To the reader: each result here is what a machine-learned model estimates the named functional would give, not a calculation or measurement. Some random noise has been added.

The work of separation after relaxation that ML-estimated r2SCAN+rVV10 assigns to an interface holding 3/4 ML of titanium between Au (111) and C40-structured TaSi<sub>2</sub> (11-21) (remark: this method has passed no lab check, and failed one on pairs that react) is 4.3 J/m^2.
Within ML-estimated r2SCAN+rVV10, the separation energy per unit area (after relaxation, impurity kept on the side that minimizes the energy) for NiAl (110) on Co2Si-structured Ni<sub>2</sub>Si (210) with a sheet density of 4.8e14 boron atoms per cm² trapped beneath the film (remark: this method has passed no lab check, and failed one on pairs that react) comes to 3.4 J/m^2.
Estimated relaxed adhesion energy (work per area to split the interface, minimized over which surface keeps the impurity) for the Au (111)/A-type sesquioxide-structured La<sub>2</sub>O<sub>3</sub> (0001) boundary decorated with titanium at 0.77 monolayer coverage (remark: not checked against measurements) (ML-estimated r2SCAN): about 2.0 J/m^2.
The value we adopt for the ML-estimated r2SCAN+rVV10 separation energy per unit area (after relaxation, impurity kept on the side that minimizes the energy) of Cu<sub>3</sub>Au (111) in contact with rutile-structured IrO<sub>2</sub> (110) across an interface containing a sheet density of 1.0e15 sulfur atoms per cm² (remark: this method has passed no lab check, and failed one on pairs that react) is 1.45 J/m^2.
Modelling Cr (110) in contact with C-ended tungsten carbide-structured WC (0001) across an interface containing nitrogen at 9.6 atoms per nm² (remark: not checked against measurements) with ML-estimated r2SCAN, one finds that the interfacial work of separation is about 4.2 J/m^2.
For the Rh (001)/lithium niobate-structured LiNbO<sub>3</sub> (11-20) interface after the addition of 3.7e14 atoms/cm² of oxygen (remark: this method failed a lab check: a work of adhesion's change between two substrates), the ML-estimated r2SCAN+rVV10 relaxed separation energy per unit area is 1.8 J/m^2.
For the film-substrate work of separation (including relaxation, with the impurity remaining on the surface where it is more stable) for a layer of Rh (001) on a substrate of rhombohedral trifluoride-structured AlF<sub>3</sub> (10-10) with fluorine at a coverage of 2/3 ML sandwiched between them (remark: not checked against measurements), the ML-estimated r2SCAN value is about 0.07 J/m^2.
Note that the ML-estimated r2SCAN+rVV10 work of adhesion (energy per area to part the interface into relaxed surfaces, leaving the impurity where the energy is lower) for Mo (110)/rock salt-structured CaO (110) with 6.2 atoms of chromium per square nanometre between film and substrate (remark: this method failed a lab check: a work of adhesion's change between two substrates) is about 2.97 J/m^2.
The relaxed separation work (lower of the values for leaving the impurity on the film or on the substrate) for an interface holding a sheet density of 1.3e15 boron atoms per cm² between Sr (111) and ζ-Fe2N-structured V<sub>2</sub>C (111) (remark: this method has passed no lab check, and failed one on pairs that react), according to ML-estimated r2SCAN+rVV10, is 2.3 J/m^2.
Question: For Cr (110) in contact with B-type pentoxide-structured Ta<sub>2</sub>O<sub>5</sub> (111) across an interface containing 14.0 atoms of fluorine per square nanometre (remark: this method failed a lab check: a work of adhesion's change between two substrates), what is the work of separation (relaxed, with the impurity staying on whichever surface gives the lower energy) in ML-estimated r2SCAN+rVV10? Answer: 0.5 J/m^2.
For V (110) on paratellurite-structured TeO<sub>2</sub> (101) with 2.3e14 oxygen atoms per square centimetre between them (remark: this method failed a lab check: a work of adhesion's change between two substrates), we find the ML-estimated r2SCAN+rVV10 relaxed work of separation to be 4.14 J/m^2.
If ML-estimated r2SCAN+rVV10 is used for a film of TiAl (101) on Ti-ended Mn5Si3-structured Ti<sub>5</sub>Si<sub>3</sub> (0001) with a sheet density of 3.1e14 nitrogen atoms per cm² at the interface (remark: this method has passed no lab check, and failed one on pairs that react), the resulting interfacial work of separation is about 2.97 J/m^2.
Method: ML-estimated r2SCAN+rVV10; property: relaxed work of separation (cost per unit area of detaching the film, with the impurity on the more favourable face); structure: a layer of Pd (111) on a substrate of SiO<sub>2</sub> (101) (α-cristobalite type) with 0.25 ML of phosphorus sandwiched between them (remark: this method failed a lab check: a work of adhesion's change between two substrates); value: 0.27 J/m^2.
